Estimated by a model fitted to DFT

## monoclinic HfO₂, interstitial vanadium neighboring a P atom occupying an O lattice site
ML-estimated hybrid DFT (HSE06) results
remark: shallow levels aren't counted
transition level above valence band (-1/-2): 5.1 eV